Machine-learning estimates, not calculations

tetragonal CuBSe2(101) with a cubic LuPd(110) overlayer by surrogate r²SCAN+rVV10 (remark: this method failed a lab check: work of separation) → work of separation 1.91 J/m²
tetragonal Cr5B3(001) with a tetragonal CoPt(001) overlayer by surrogate r²SCAN+rVV10 → work of separation 6.05 J/m²
hexagonal NbN(10-12) with a NaCl-type TbAs(100) overlayer by surrogate r²SCAN+rVV10 → work of separation 2.65 J/m²
half-Heusler TmNiSb(100) with a rutile-type RuO2(110) overlayer by surrogate r²SCAN+rVV10 (remark: this method failed a lab check: work of separation) → work of separation 2.83 J/m²
P6222 TaGe2(0001) on P6/mmm TiB2(10-11) by surrogate r²SCAN+rVV10 → work of separation 3.38 J/m²
P6/mmm NdGa2(0001) on P-3m1 SiTe2(0001) by surrogate r²SCAN+rVV10 → work of separation 2.04 J/m²
Mg(0001)/PtSi(210) by surrogate r²SCAN+rVV10 (remark: this method has passed no lab check, and failed one on pairs that react) → work of separation 2.23 J/m²
R-3 Pd20Te7(11-20) on I4/mmm La2BiO2(101) by surrogate r²SCAN+rVV10 → work of separation 1.49 J/m²